Formula	Symmetry	Theory	Second-order elastic constant C33 [GPa]
LaYGa8Ni3As3	P4/mmm	ML-DFT-r2SCAN	160
Sr2Zn3(PO4)2(PoO3)2	P2_1/c	ML-DFT-r2SCAN	132
YCuNi8Sn2Pt2	P4/mmm	ML-DFT-r2SCAN	235
Y5Mn4SiGe4C2	I-4m2	ML-DFT-r2SCAN	161